Machine-learning estimates for known or invented materials (not calculations)

| Compound | Theory | Remark | Work of interfacial separation [J m⁻²] |
|---|---|---|---|
| Sr2Ge(100) [Pnma] with a Fe(100) [Im-3m] overlayer | ML-r²SCAN+rVV10 | this method failed a lab check | 1.20 |
| Li3NbO4(110) [I-43m] with a Cr2AlC(0001) [P63/mmc] overlayer | ML-r²SCAN+rVV10 | this method failed a lab check | 1.50 |
| Pm-3m TmIn3(100) on F-43m GaSb(110) | ML-r²SCAN+rVV10 | this method failed a lab check | 1.22 |
| Zr3SiC(010) [Cmcm] with a Ti(10-10) [P63/mmc] overlayer, coincidence cell 3 | ML-r²SCAN+rVV10 | this method failed a lab check | 4.08 |
| SrF2(111) [Fm-3m] with a MnSe(100) [Fm-3m] overlayer | ML-r²SCAN+rVV10 | this method failed a lab check | 0.60 |
| IrGe(011) [Pnma] with a BaMg2As2(0001) [P-3m1] overlayer | ML-r²SCAN+rVV10 | this method failed a lab check | 1.57 |
| Pmmn RuB2(110) on I41/amd YSi2(103) | ML-r²SCAN+rVV10 | this method failed a lab check | 2.47 |
| BaTiO3(100) [P4mm] with an AgInO2(01-12) [R-3m] overlayer, coincidence cell 4 | ML-r²SCAN+rVV10 | this method failed a lab check | 1.38 |
| Nb2O5(100) [C2/c] with a NbB2(10-11) [P6/mmm] overlayer | ML-r²SCAN+rVV10 | this method failed a lab check | 1.31 |
| RuO2(110) [P42/mnm] with a ThOTe(001) [P4/nmm] overlayer, coincidence cell 2 | ML-r²SCAN+rVV10 | this method failed a lab check | 0.55 |
| CaS(100) [Fm-3m] with a MgI2(0001) [P-3m1] overlayer | ML-r²SCAN+rVV10 | this method failed a lab check | 0.24 |
| Zr2N2S(10-10) [P63/mmc] with a Co2Al9(001) [P21/c] overlayer | ML-r²SCAN+rVV10 | this method failed a lab check | 1.72 |
| MgBe2N2(0001) [P-3m1] with an YH2(111) [Fm-3m] overlayer | ML-r²SCAN+rVV10 | this method failed a lab check | 0.70 |
| P63/mmc LiNbO2(0001) on Fm-3m RbH(100) | ML-r²SCAN+rVV10 | this method failed a lab check | 0.97 |
| Mg2NF(001) [I41/amd] with a W(110) [Im-3m] overlayer | ML-r²SCAN+rVV10 | this method failed a lab check | 1.55 |
| Im-3m Ta(110) on P-3m1 HfTe2(0001) | ML-r²SCAN+rVV10 | this method failed a lab check | 1.48 |
| Pm-3m FeCo(110) on P21/c Ag2SiS3(001) | ML-r²SCAN+rVV10 | this method failed a lab check | 1.55 |
| ZrN(100) [Fm-3m] with a Sr2NBr(10-14) [R-3m] overlayer | ML-r²SCAN+rVV10 | this method failed a lab check | 1.09 |
| GaAs(110) [F-43m] with a Cu(111) [Fm-3m] overlayer | ML-r²SCAN+rVV10 | this method failed a lab check | 1.67 |
| CdTe(110) [F-43m] with a LaSF(001) [P4/nmm] overlayer, coincidence cell 2 | ML-r²SCAN+rVV10 | this method failed a lab check | 0.28 |
| CuInTe2(001) [I-42d] with an AlInN2(010) [Pmc21] [wurtzite (10-10)] overlayer | ML-r²SCAN+rVV10 | this method failed a lab check | 1.22 |
| F-43m AlAs(110) on Fddd Sc2Se3(001) | ML-r²SCAN+rVV10 | this method failed a lab check | 1.13 |
| Ta5N6(10-10) [P63/mcm] with a Mo2N(100) [I41/amd] overlayer | ML-r²SCAN+rVV10 | this method failed a lab check | 4.22 |
| C2/m MgV2O6(001) on Cmcm KCuO2(010), fit 3 | ML-r²SCAN+rVV10 | this method failed a lab check | 0.37 |